ML-DFT-r2SCAN gives the (100) CrMo5W6 surface [P-1] a WF of 4.35 eV. ML-DFT-HSE06 predicts that AsNbO5 [Pnma] has an estimated E_g of 4.28 eV. ML-DFT-PBEsol gives Al3Ge2Se3 [I4/mmm] an enthalpy of formation of -0.41 eV/atom. ML-DFT-r2SCAN predicts that the (201) CdNi9 surface [P4/m] has a WF of 4.61 eV. ML-r2SCAN+rVV10 with HSE06 band edges gives hexagonal Ru2B3(10-12) deposited on cubic BN(110) (remark: this method failed a lab check) a Φ_Bn of 3.09 eV. ML-DFT-r2SCAN gives the (010) Ga4GeO4 surface [C2/m] a surface energy of 0.70 J/m². ML-DFT-r2SCAN predicts that the (011) AlAu3La surface [Cmcm] has a WF of 3.94 eV. ML-r2SCAN+rVV10 with HSE06 band edges predicts that P-1 Ca2V2O7(001) on I41/amd In2S3(001) has a valence band step from the substrate to the film of -2.03 eV. ML-DFT-r2SCAN predicts that Ag12Cu2Ga9Mg9Zr [P3m1] has an incompressibility of 81 GPa. ML-r2SCAN+rVV10 predicts that CsAl3Sb2Te2 [Aem2] has an average electron effective mass of 0.33 m_0. ML-r2SCAN+rVV10 with HSE06 band edges predicts that Cl on O's site in Hf2TiO6 [C2/m] (remark: further charges may be stable) has a (0/1−) level relative to the valence band maximum of 4.40 eV. ML-r2SCAN+rVV10 gives NiAl(110) on Ga2O3(01−12) (corundum structure) (remark: this method failed a lab check) a work of interfacial separation per unit area of 1.69 J/m².